# Predictions of a model fitted to DFT

Task: estimate the ML model of the study of adsorption in HSE06+D4 (starting from r²SCAN's structures) result for the (010) facet of orthorhombic Tb2Ni2Zn (space group Cmmm).
Answer: ΔE_ads(CO) at the HSE06-D4 level -2.2 eV

Q: What does ML-r²SCAN, averaged at 300 K, over all directions give for rhombohedral TlInO3 (space group R-3)?
A: The average hole effective mass is 2.7 m0.

Task: estimate the ML-r²SCAN+rVV10 result for the (0001) facet of hexagonal PSi2C4 (space group P6_3/mmc).
Answer: surface energy per unit area 0.2 J/m^2

Task: estimate the ML-DFT (r2SCAN) result for orthorhombic Ca3Ga3Al2 (space group Cmcm).
Answer: plasma frequency 2.8 eV

Task: estimate the ML-HSEsol result for monoclinic MgIn4Te7 (space group C2).
Answer: static relative permittivity 11

Q: What does ML-DFT (r2SCAN) give for the (111) facet of cubic Mg4Ir6PdSb6 (space group Im-3m)?
A: The surface energy per unit area is 1.1 J/m^2.

Q: What does ML-DFT (r2SCAN) give for tetragonal Au4In3Al (space group P4/mmm)?
A: The plasma frequency is 8.0 eV.

Task: estimate the ML-DFT (r2SCAN) result for rhombohedral RbLaO2 (space group R-3m).
Answer: mean κ_lat at 300 K with no phonon–isotope scattering (r2SCAN phonon BTE) 4 W m⁻¹ K⁻¹

Task: estimate the ML-r²SCAN+rVV10 with HSE06 band edges result for a cesium-on-lead antisite (Cs_Pb) in monoclinic Cs2Ag2PbBr6 (space group C2/m) (remark: further charges may be stable).
Answer: (+/0) level relative to the valence band maximum 0.5 eV

Q: What does ML-DFT (r2SCAN) give for tellurium in ruthenium at 650 K?
A: The intergranular segregation free energy is -1.0 eV.

Task: estimate the ML-HSE06 + SOC result for the GaAs1−xPx (x = 0.125)/GaAs heterojunction, strained to Ge (110) (remark: this method failed a lab check).
Answer: VBM of GaAs0.875P0.125 relative to GaAs 0.0 eV

Task: estimate the ML-DFT (r2SCAN) result for the (100) facet of monoclinic Sr4ScNbO8 (space group P2_1/c) (from the bulk band edges).
Answer: ionization potential 4.5 eV

Q: What does ML-r²SCAN on a learned potential's paths give for aluminum interstitial migration in monoclinic Ti5Al2 (space group C2/m) (path: the easiest)?
A: The migration energy barrier is 0.6 eV.

Q: What does ML-DFT (r2SCAN) give for rhombohedral Zr4IrCu3 (space group R-3m)?
A: The predicted energy band gap is 0.0 eV.

Q: What does an ML model of the study of adsorption in HSE06 (starting from r²SCAN+rVV10's structures) give for the (001) facet of tetragonal Ta4MoN4 (space group I4/m)?
A: The adsorption energy E_ads of CO calculated with the HSE06 hybrid functional is -2.0 eV.

Task: estimate the ML-r²SCAN+rVV10 result for amorphous Si41La23Mg21B15 oxide (remark: a learned potential made the glass).
Answer: mass density 3.7 g cm⁻³